# Predictions of a model fitted to DFT for possibly hypothetical materials (not first-principles results)

With an ML model of a dielectric-dependent hybrid with spin–orbit coupling, we obtain for the Ca0.5Ba0.5HfO3–SrSnO3 heterointerface, (001) orientation, at the in-plane lattice constant of K0.5Na0.5TaO3 (remark: this method failed a lab check) a valence band discontinuity ΔEv (positive if higher in Ba0.5Ca0.5HfO3) of 0.3 eV.